Read every value below as a machine-learned estimate of what the stated method would give, not as a calculation or measurement. Some random noise has been added.

Property: interface segregation energy (lowest-energy interface site minus semiconductor bulk site); system: the Sb-on-Si substitution where LaSi meets SiGe(001) (remark: an idealized interface); surrogate r²SCAN value: about -1.7 eV.
For a system consisting of Ga on a host lattice site at the interface of Ge(110) with an overlayer of WSi$_{2}$ (remark: an idealized interface), the surrogate r²SCAN bulk-to-interface transfer energy (dopant energy at the best interface site minus that in the semiconductor) is -0.4 eV.
The surrogate r2SCAN+rVV10 work of separation for the In(101)/paratellurite-structured TeO$_{2}$(101) interface with 11.6 atoms of H per square nanometre (remark: this method failed a lab check: a work of adhesion's change between two substrates) is about 0.31 J/m².
Based on surrogate r2SCAN+rVV10, the relaxed separation work (lower of the values for leaving the impurity on the film or on the substrate) for a film of Sn(100) on ζ-Fe2N-structured W$_{2}$C(111) with F at a coverage of 1 ML at the interface (remark: this method has passed no lab check, and failed one on pairs that react) is estimated at about 0.5 J/m².
For the relaxed film-substrate work of separation for W(110)/niobium monoxide-structured NbO(110) with P at an areal density of 13.0 nm^-2 between film and substrate (remark: this method has passed no lab check, and failed one on pairs that react), the surrogate r2SCAN+rVV10 value is about 2.87 J/m².
For a system consisting of Y-site Fe neighboring Y-site vanadium in C-type Y2O3, the surrogate HSE pairing energy (> 0 is attractive) for neutral pair from neutral constituents is 1.27 eV.
Surrogate HSE puts the binding energy for neutral pair from neutral constituents (positive = bound) for Ga-site Cd complexed with a vacancy on the As sublattice (Cd(Ga)–V(As)) in CuAu-type In₀.₅Ga₀.₅As (an ordered alloy) at 1.5 eV.
